Surrogate-model predictions

[ML-estimated r2SCAN] Al2O3 (space group C2/m), mobile interstitial Co [+2], θ-phase: migration barrier = 0.51 eV
[ML-predicted HSE06] rock-salt MgO, Li substituting for Mg next to an extra O atom between lattice sites: complex binding energy with E_F at the conduction band's bottom = -0.66 eV
[ML-HSE06] zinc oxide (ZnO), substitutional Ga impurity at the Zn site paired with the vanadium interstitial (remark: shallow levels aren't counted): charge-state transition level (3+/4+) referenced to the VBM = 0.8 eV
[estimated HSE06] diamond, complex of lanthanum at a carbon site and substitutional nitrogen on the carbon sublattice: reaction energy gain for La_C(-1) + N_C(+1) → La_C–N_C(0) = 3.96 eV
[estimated r2SCAN] BeO (space group P63mc), S in interstitial configuration in charge state -2, wurtzite: long-range migration barrier = 2.35 eV
[estimated HSE06] diamond cubic Si (space group Fd-3m), interstitial Cr atom and P at a site normally held by Si side by side: binding energy of the complex formed via P_Si(+1) + Cr_i(+1) → P_Si–Cr_i(+2) = -0.44 eV
[estimated HSE06] wurtzite GaN, complex of a Mg atom occupying a Ga site and Ta at a Ga site: fixed-charge binding energy for Mg_Ga(-1) + Ta_Ga(+1) → Mg_Ga–Ta_Ga(0) = 0.62 eV
[ML-estimated HSE06] beta-Ga2O3 (space group C2/m), first-neighbour pair formed by Mo occupying one Ga site and Na at a site normally held by Ga (remark: shallow levels aren't counted): thermodynamic +1/0 level above the valence band = 1.85 eV
[ML-estimated HSE06] GeO2 (space group P42/mnm), Pd on interstitial sites in the +3 charge state, rutile: migration enthalpy = 1.05 eV
[estimated HSE06] 4H-SiC (space group P63mc), nearest-neighbor pair of a P_C substitution and Ga in place of one C atom: binding energy (positive if they attract) (Fermi level at the conduction band's bottom) = 0.33 eV
[surrogate r2SCAN] BN, +1 state of diffusing Cr interstitials, zinc-blende: migration barrier = 1.77 eV
[surrogate HSE06] bulk 2H-MoS2, P replacing a S atom next to interstitial N: binding energy (attraction positive) for P_S(-1) + N_i(+1) → P_S–N_i(0) = 1.36 eV
[estimated r2SCAN] La2O3 (space group P-3m1), vacancy-mediated As_O (V_O partner) [+1], hexagonal: kinetic barrier to long-range diffusion = 1.97 eV
[ML-estimated HSE06] α-Ge, single N atom replacing Ge as a nearest neighbour of a single Li interstitial: binding energy of the neutral pair = 1.35 eV
[ML-HSE06] beta-Si3N4, complex of Sc occupying one Si site and C at a site normally held by Si at nearest-neighbour separation (remark: shallow levels aren't counted): E(0/-1) − E_VBM = 1.33 eV
[estimated HSE06] monoclinic HfO2, substitutional Be on the Hf site with Ba occupying one Hf site as its nearest neighbour (remark: shallow levels aren't counted): transition level above valence band (-2/-3) = 2.67 eV
[estimated HSE06] cubic CaF2, Hf on Ca's site next to Mo on Ca's site (remark: shallow levels aren't counted): transition level above valence band (+4/+3) = 3.56 eV
[ML-predicted HSE06] bixbyite In2O3 (space group Ia-3), Ca_In-V_In complex: binding energy evaluated at the host's own trapped hole's level = 1.15 eV
[ML-predicted r2SCAN] HfSiO4 (space group I41/amd), Ti migration by the interstitial mechanism, zircon-type, charge +3: migration barrier = 0.77 eV
[ML-predicted HSE06] wurtzite AlN, selenium atom occupying a nitrogen site next to tellurium at a nitrogen site (remark: shallow levels aren't counted): +1/0 thermodynamic level below the CBM = 0.67 eV
[surrogate HSE06] tetragonal SrTiO3, nearest-neighbor pair of Ge replacing a Ti atom and Al in place of one Ti atom: binding energy of the neutral pair = 0 eV
[ML-r2SCAN] Cu2O (space group Pn-3m), 0 state of the interstitial Zn atom, cuprite: energy barrier for diffusion (excluding formation) = 0.5 eV
[ML-estimated HSE06] cubic Sc2O3 (space group Ia-3), nearest-neighbor pair of Sn at a Sc site and Hf replacing a Sc atom: energy gain upon Hf_Sc(-1) + Sn_Sc(-1) → Hf_Sc–Sn_Sc(-2) = 0.14 eV
[ML-HSE06] CdTe, -2 state of diffusing Ge interstitials, zinc-blende: rate-limiting migration barrier = 0.81 eV